amorphous SiNaZrTiO$_{x}$ (Si:Na:Zr:Ti = 61:15:13:11) | ML-DFT (r2SCAN) (remark: a learned potential made the glass) | static dielectric constant ε$_{0}$: 6.91
amorphous Ti-O-N (N/(N+O) = 0.15) | ML-DFT (r2SCAN) (remark: a learned potential made the glass) | static dielectric constant ε$_{0}$: 34.3
amorphous Ti–Ge–Se (34 at.% Ti, 40 at.% Ge and 26 at.% Se) | ML-DFT (r2SCAN) (remark: a learned potential made the glass) | static dielectric constant ε$_{0}$: 21.4
amorphous Ti-Al-O-N (cation ratio Ti:Al = 71:29, N/(N+O) = 0.32) | ML-DFT (r2SCAN) (remark: a learned potential made the glass) | static dielectric constant ε$_{0}$: 25.8